Estimates, from a fitted model

# ML-estimated elastic constant C44 [GPa]; ML-estimated highest Raman-active frequency [meV]; ML-estimated thermal conductivity k [W/(m K)]
Tb4Ca3O9: 58 80 2.04
TiBa3O: 8.8 27 0.84
InKF4: 16.3 63 2.77
Fe6GaHoSi5: 100 57 6.9
cubic Fe23Cu54Tl23 [Fm-3m]: 49.5 26 17.3
CeNiIr: 52 31 3.55
Cr2LiK3O8: 13.3 120 1.76
Sn8FeCe2: 33.7 25 8.9
MoC: 246 73 130
MnNi2O4: 80 81 6.8
Pt2Zr: 87 23 14.3
TlBaF3: 12.2 42 1.03
cubic MnNb2O9Pb3 [Pm-3m]: 60 94 1.40
Ni2Ge: 40.3 36 22.0
Fe0.3Ti2.7O4: 87 85 3.94
CrGe2: 82 33 3.87